* CuTi2O2(PO4)2 (P21, no. 4): ML-DFT (r2SCAN) bulk modulus B 100 GPa
* Ca2ZnBiP (P21/m, no. 11), at 300 kelvin: ML-r²SCAN+rVV10 isotope-pure lattice thermal conductivity (LTC) 1.7 W/m·K
* NaNO3 (R-3c), (10-14) surface: ML-r²SCAN+rVV10 surface energy per unit area 0.3 J/m^2
* amorphous 46La2O3·45.3MgO·8.8SiO2: ML-r²SCAN+rVV10 (remark: a learned potential made the glass) density ρ 5.4 g/cm³
* Dy3GeS2 (Immm, no. 71): ML-r²SCAN+rVV10 plasma frequency ω_p 4.3 eV
* amorphous 70.1SiO2·29.9La2O3: ML-DFT (r2SCAN) (remark: a learned potential made the glass) energy of formation per atom -3.3 eV/atom
* amorphous Te51S49: ML-r²SCAN+D3 (remark: a learned potential made the glass) energy of formation per atom 0.1 eV/atom
* Ca6La4Y2O15 (C2/m): ML-DFT (r2SCAN) electron effective mass m* 0.9 mₑ